compound & symmetry & system & functional & remark & formation energy at the VBM for charge state -1 [eV] \\
\hline
tetragonal LaCrOS & P4/nmm & chlorine on the sulfur site, in the growth environment that most promotes this defect & ML-r²SCAN with HSE06 band edges & further charges may be stable & 2.7 \\
cubic BaO (barium oxide) & Fm$\bar{3}$m & nitrogen on the oxygen site, in the growth environment that most promotes this defect & ML-r²SCAN with HSE06 band edges & further charges may be stable & 3.4 \\
La6MoS12 & R-3 & Ba on S's site, in the growth that favours it most & ML-r²SCAN with HSE06 band edges & further charges may be stable & 4.1 \\
triclinic C$_{28}$H$_{28}$O$_{2}$P$_{2}$ & P$\bar{1}$ & fluorine on the oxygen site, in the growth environment that most promotes this defect & ML-r²SCAN with HSE06 band edges & further charges may be stable & 5.5 \\
hexagonal Rb$_{2}$S$_{2}$ (rubidium disulfide) & P$\bar{6}$2m & germanium on the sulfur site, in the growth environment that most promotes this defect & ML-r²SCAN+rVV10 with HSE06 band edges & further charges may be stable & 5.3 \\
orthorhombic barium zirconium oxide BaZr$_{4}$O$_{9}$ & Pmmn & zirconium vacancy, in the growth environment that most promotes this defect & ML-r²SCAN with HSE06 band edges & further charges may be stable & 7.3 \\
cubic magnesium selenide MgSe$_{2}$ & Pa$\bar{3}$ & bromine on the selenium site, in the growth environment that most promotes this defect & ML-r²SCAN with HSE06 band edges & further charges may be stable & 2.7 \\
trigonal yttrium bismuth telluride YBiTe$_{3}$ & P$\bar{3}$1c & tellurium-on-bismuth antisite, in the growth environment that most promotes this defect & ML-r²SCAN+rVV10 with HSE06 band edges & further charges may be stable & 1.8 \\
tetragonal strontium titanium oxide Sr$_{4}$Ti$_{3}$O$_{10}$ & I4/mmm & aluminum on the titanium site, in the growth environment that most promotes this defect & ML-r²SCAN with HSE06 band edges & further charges may be stable & 1.6 \\
monoclinic SiSeS & P2$_{1}$/c & hydrogen interstitial, in the growth environment that most promotes this defect & ML-r²SCAN+rVV10 with HSE06 band edges & further charges may be stable & 3.9 \\
tetragonal Cd$_{2}$TeSe & I$\bar{4}$2d & nitrogen on the selenium site, in the growth environment that most promotes this defect & ML-r²SCAN+rVV10 with HSE06 band edges & further charges may be stable & 3.5 \\
tetragonal gallium aluminum antimonide Ga$_{2}$AlSb$_{3}$ & I$\bar{4}$m2 & antimony-on-gallium antisite, in the growth environment that most promotes this defect & ML-r²SCAN+rVV10 with HSE06 band edges & further charges may be stable & 2.9 \\
monoclinic Sb$_{2}$Te$_{3}$ (antimony telluride) & C2/m & iodine on the tellurium site, in the growth environment that most promotes this defect & ML-r²SCAN+rVV10 with HSE06 band edges & further charges may be stable & 1.9 \\
orthorhombic rubidium erbium cadmium telluride RbErCdTe$_{3}$ & Cmcm & lithium on the cadmium site, in the growth environment that most promotes this defect & ML-r²SCAN+rVV10 with HSE06 band edges & further charges may be stable & 0.7 \\
trigonal cadmium zinc telluride CdZnTe$_{2}$ & P3m1 & antimony on the tellurium site, in the growth environment that most promotes this defect & ML-r²SCAN+rVV10 with HSE06 band edges & further charges may be stable & 1.3 \\
MgHgTe2 & P-43m & Hg on Te's site, in the growth that favours it most & ML-r²SCAN+rVV10 with HSE06 band edges & further charges may be stable & 3.3 \\
InGaTe3 & Cc & Ta on In's site, in the growth that favours it most & ML-r²SCAN+rVV10 with HSE06 band edges & further charges may be stable & 3.3 \\
monoclinic Cu$_{2}$Ga$_{2}$Te$_{3}$S & C2 & silicon on the gallium site, in the growth environment that most promotes this defect & ML-r²SCAN+rVV10 with HSE06 band edges & further charges may be stable & 2.8 \\
BeTe & F-43m & Ag on Be's site, in the growth that favours it most & ML-r²SCAN with HSE06 band edges & further charges may be stable & 1.6 \\
monoclinic BaGeO$_{3}$ (barium germanate) & C2/c & arsenic on the germanium site, in the growth environment that most promotes this defect & ML-r²SCAN with HSE06 band edges & further charges may be stable & 4.6 \\
monoclinic barium gallium oxide Ba$_{4}$Ga$_{2}$O$_{7}$ & P2$_{1}$/c & nitrogen on the oxygen site, in the growth environment that most promotes this defect & ML-r²SCAN with HSE06 band edges & further charges may be stable & 4.1 \\
triclinic Bi$_{2}$S$_{6}$O$_{21}$ & P$\bar{1}$ & fluorine on the oxygen site, in the growth environment that most promotes this defect & ML-r²SCAN with HSE06 band edges & further charges may be stable & 3.8 \\
hexagonal potassium gold phosphide K$_{5}$AuP$_{2}$ & P6$_{3}$/mmc & carbon on the phosphorus site, in the growth environment that most promotes this defect & ML-r²SCAN+rVV10 with HSE06 band edges & further charges may be stable & 4.7 \\
hexagonal GaP (gallium phosphide) & P6$_{3}$mc & scandium on the gallium site, in the growth environment that most promotes this defect & ML-r²SCAN with HSE06 band edges & further charges may be stable & 4.3 \\
tetragonal K$_{2}$SrP$_{4}$O$_{12}$ & I$\bar{4}$ & calcium on the potassium site, in the growth environment that most promotes this defect & ML-r²SCAN with HSE06 band edges & further charges may be stable & 8.5 \\
triclinic lanthanum aluminum rhodium oxide La$_{2}$AlRhO$_{6}$ & P$\bar{1}$ & nitrogen on the oxygen site, in the growth environment that most promotes this defect & ML-r²SCAN with HSE06 band edges & further charges may be stable & 4.9 \\
monoclinic La$_{2}$ZnTiO$_{6}$ (lanthanum zinc titanate) & P2$_{1}$/c & iron on the titanium site, in the growth environment that most promotes this defect & ML-r²SCAN with HSE06 band edges & further charges may be stable & 2.2 \\
tetragonal cadmium zinc selenide CdZn$_{3}$Se$_{4}$ & I$\bar{4}$2m & zinc-on-selenium antisite, in the growth environment that most promotes this defect & ML-r²SCAN with HSE06 band edges & further charges may be stable & 4.8 \\
monoclinic copper titanium selenide Cu$_{2}$TiSe$_{3}$ & C2/m & niobium on the titanium site, in the growth environment that most promotes this defect & ML-r²SCAN with HSE06 band edges & further charges may be stable & 1.9 \\
hexagonal barium silver antimonide BaAgSb & P6$_{3}$/mmc & chromium on the antimony site, in the growth environment that most promotes this defect & ML-r²SCAN+rVV10 with HSE06 band edges & further charges may be stable & 1.5 \\
LiGeSe2 & P-1 & As on Se's site, in the growth that favours it most & ML-r²SCAN with HSE06 band edges & further charges may be stable & 1.9 \\
monoclinic Cs$_{2}$LiAsO$_{3}$ & P2$_{1}$/m & lithium-on-arsenic antisite, in the growth environment that most promotes this defect & ML-r²SCAN with HSE06 band edges & further charges may be stable & 4.1 \\